Estimates from a network trained on simulations for possibly hypothetical materials

In3O4 [R-3m] by ML-PBEsol+SOC => resistivity ρ at 300 K 27.7 μΩ cm
Ti₁₅Nb₅Cd₄Ge₁₂N₃ [P6₃/mmc] by ML-PBEsol => resistivity ρ at 300 K 112 μΩ cm
MgSc₃Nb₃Pd₂Pt₃ [P4/mmm] by ML-PBEsol => resistivity ρ at 300 K 24.0 μΩ cm
Ti₈Si₇ [Fm-3m] by ML-r2SCAN => resistivity ρ at 300 K 139 μΩ cm